Calculated results with some random noise added

monoclinic hafnium oxide (P2₁/c), lutetium substitutional on hafnium neighboring a nitrogen substitutional on oxygen by approximate HSE06 (remark: the host may rearrange around Lu_Hf–N_O(+4); N_O(+5) may not be converged) → E_bind (Lu_Hf[−1] + N_O[+5] → (Lu_Hf-N_O)[+4], energy cost of separating the pair) 1.42 eV